Machine-learning estimates for materials that may not exist:

Within ML-r²SCAN+rVV10, triclinic C6H6BrZnClO3 (P-1) is found to have a bulk modulus of 12 GPa.